## InBi(FeO₃)₂ (No. 148)
ML-r2SCAN meta-GGA results
refractive index: 2.5